Estimates for ideal, clean interfaces

tetragonal CoPt (101)/trigonal MgBe2N2 (0001) interface | surrogate r²SCAN+rVV10 (remark: this method failed a lab check: work of separation) | work of separation per unit area: 1.2 J m-2
cubic calcium selenide (100)/orthorhombic molybdenum trioxide (100) interface | surrogate r²SCAN+rVV10 | work of separation per unit area: 0.4 J m-2
rhombohedral Ba3Nb2O8 (0001)/cubic lanthanum phosphide (100) interface | surrogate r²SCAN+rVV10 | work of separation per unit area: 0.4 J m-2
P63/mmc Os(0001) on Pna21 ZnCl2(110) | surrogate r²SCAN+rVV10 (remark: this method failed a lab check: work of separation) | work of separation per unit area: 0.8 J m-2
hexagonal hafnium (0001)/hexagonal perovskite Ba5Nb4O15 (0001) interface | surrogate r²SCAN+rVV10 (remark: this method failed a lab check: work of separation) | work of separation per unit area: 1.8 J m-2
cubic niobium carbide (100)/cubic rhodium silicide (110) interface | surrogate r²SCAN+rVV10 | work of separation per unit area: 2.4 J m-2
cubic Pd3Sn (111)/cubic Co2MnGa (100) interface | surrogate r²SCAN+rVV10 | work of separation per unit area: 3.7 J m-2
fcc copper (110)/rhombohedral rhodium trifluoride (10-14) interface | surrogate r²SCAN+rVV10 (remark: this method failed a lab check: work of separation) | work of separation per unit area: 2.5 J m-2
Fm-3m HfN(100) on R-3m KTbS2(10-11) | surrogate r²SCAN+rVV10 (remark: this method failed a lab check: work of separation) | work of separation per unit area: 0.9 J m-2
I41/amd Mo2N(001) on Pm-3m VTc(110) | surrogate r²SCAN+rVV10 | work of separation per unit area: 4.5 J m-2
Pa-3 PdAs2(100) on Cmcm CrB(010) | surrogate r²SCAN+rVV10 | work of separation per unit area: 3.1 J m-2
rhombohedral Ti5Al2C3 (0001)/cubic gallium arsenide (111)B interface | surrogate r²SCAN+rVV10 (remark: this method failed a lab check: work of separation) | work of separation per unit area: 3.6 J m-2
cubic SrHg (111)/face-centered cubic platinum (100) interface | surrogate r²SCAN+rVV10 | work of separation per unit area: 3.1 J m-2
hexagonal niobium nitride (10-10)/hexagonal yttrium disilicide (10-10) interface | surrogate r²SCAN+rVV10 | work of separation per unit area: 1.6 J m-2
molybdenum (110)/Si-terminated lanthanum oxyorthosilicate (010) stack | surrogate r²SCAN+rVV10 (remark: this method failed a lab check: a work of adhesion's change between two substrates) | interface separation energy: 1.4 J m-2
orthorhombic chrome carbide (001)/hexagonal lithium phosphide (10-10) interface | surrogate r²SCAN+rVV10 (remark: this method failed a lab check: work of separation) | work of separation per unit area: 1.5 J m-2
cubic YbHg (100)/fcc copper (110) interface | surrogate r²SCAN+rVV10 | work of separation per unit area: 2.8 J m-2
M-GdNbO4 (110)/rutile-type cobalt(II) fluoride (100) interface | surrogate r²SCAN+rVV10 | work of separation per unit area: 1.3 J m-2
barium (110)/Ta-terminated ditantalum boride (001) stack | surrogate r²SCAN+rVV10 (remark: this method has passed no lab check, and failed one on pairs that react) | interface separation energy: 1.9 J m-2
tetragonal Zr5Te4 (110)/trigonal silicon nitride (10-10) interface | surrogate r²SCAN+rVV10 (remark: this method failed a lab check: work of separation) | work of separation per unit area: 1.7 J m-2
magnesium (0001)/tantalum pentoxide (111) stack | surrogate r²SCAN+rVV10 (remark: this method failed a lab check: a work of adhesion's change between two substrates) | interface separation energy: 1.1 J m-2
tetragonal titanium aluminide (001)/rhombohedral strontium nitride iodide (10-11) interface | surrogate r²SCAN+rVV10 (remark: this method failed a lab check: work of separation) | work of separation per unit area: 0.8 J m-2
hexagonal AuSn (0001)/zircon-type calcium chromate (100) interface | surrogate r²SCAN+rVV10 (remark: this method failed a lab check: work of separation) | work of separation per unit area: 0.5 J m-2
cubic Ta3Al2C (100)/orthorhombic dimolybdenum carbide (111) interface | surrogate r²SCAN+rVV10 | work of separation per unit area: 5 J m-2